Estimated by a model fitted to DFT

Pd (001) on a Ta2O5 (110) substrate; ML-r²SCAN+rVV10 (remark: this method failed a lab check: a work of adhesion's change between two substrates); work of separation 1.27 J/m2
tetragonal FePd (101)/α-Mg3Sb2 (10-11) stack; ML-r²SCAN+rVV10 (remark: this method failed a lab check: work of separation); work of separation 1.54 J/m2
P6/mmm NdGa2(0001) on P63/mmc Zr2N2S(0001); ML-r²SCAN+rVV10 (remark: this method failed a lab check: work of separation); work of separation 2.08 J/m2
Pm-3m HoHg(111) on R-3 CrGeTe3(0001); ML-r²SCAN+rVV10 (remark: this method failed a lab check: work of separation); work of separation 1.57 J/m2
tetragonal HgCdTe2 (001) [zincblende (100)]/cubic PbS (100) stack; ML-r²SCAN+rVV10; work of separation 0.3 J/m2
rock-salt InTe (100)/pyrite-type RuTe2 (100) stack; ML-r²SCAN+rVV10 (remark: this method failed a lab check: work of separation); work of separation 1.03 J/m2
MAX-phase Ti2GaN (0001)/hexagonal K3As (0001) stack; ML-r²SCAN+rVV10 (remark: this method failed a lab check: work of separation); work of separation 0.95 J/m2
Fm-3m KF(100) on R-3m LiRhO2(10-14); ML-r²SCAN+rVV10; work of separation 0.58 J/m2
D88 Ti5Si3 (10-10)/cubic CdS (110) stack; ML-r²SCAN+rVV10 (remark: this method failed a lab check: work of separation); work of separation 2.51 J/m2
tetragonal MnIr (110)/perovskite KTaO3 (110) stack; ML-r²SCAN+rVV10 (remark: this method failed a lab check: work of separation); work of separation 1.48 J/m2
orthorhombic ScGe (001)/hexagonal ZnS (10-10) stack; ML-r²SCAN+rVV10 (remark: this method failed a lab check: work of separation); work of separation 0.94 J/m2
L21 Co2FeAl (110)/MAX-phase Ti2GaN (0001) stack; ML-r²SCAN+rVV10; work of separation 5.1 J/m2
AuCu3-type TmIn3 (110)/pyrite-type RuTe2 (110) stack; ML-r²SCAN+rVV10 (remark: this method failed a lab check: work of separation); work of separation 1.99 J/m2
tetragonal PdHg (110)/cubic LaZn (110) stack; ML-r²SCAN+rVV10; work of separation 2.15 J/m2
cubic Ni3Ge (100)/tetragonal ZrO2 (100) stack; ML-r²SCAN+rVV10 (remark: this method failed a lab check: work of separation); work of separation 1.91 J/m2
trigonal HfTe2 (0001)/hexagonal MoC (10-10) stack; ML-r²SCAN+rVV10; work of separation 0.52 J/m2
FeB-type ZrGe (010)/hexagonal Tc (0001) stack; ML-r²SCAN+rVV10; work of separation 3.64 J/m2
rhombohedral ZnGeO3 (0001)/tetragonal Sr4P2O (101) stack; ML-r²SCAN+rVV10; work of separation 1.99 J/m2
Al3Sc (111) on a graphite-type C (0001) substrate; ML-r²SCAN+rVV10 (remark: this method failed its lab check); work of separation 0.29 J/m2
orthorhombic Cu3Sn (001)/bcc V (100) stack; ML-r²SCAN+rVV10; work of separation 3.21 J/m2
Pm-3m ZrIr3(100) on P42/mnm Ti2N(110); ML-r²SCAN+rVV10; work of separation 5.63 J/m2
Fm-3m Co2MnSn(111) on P42/mnm CrO2(100); ML-r²SCAN+rVV10; work of separation 2.8 J/m2
cubic TiC (100)/cubic La (100) stack; ML-r²SCAN+rVV10; work of separation 2.16 J/m2
Sc (0001) on a β-gallia-type Ga2O3 (010) substrate; ML-r²SCAN+rVV10 (remark: this method failed a lab check: a work of adhesion's change between two substrates); work of separation 4.22 J/m2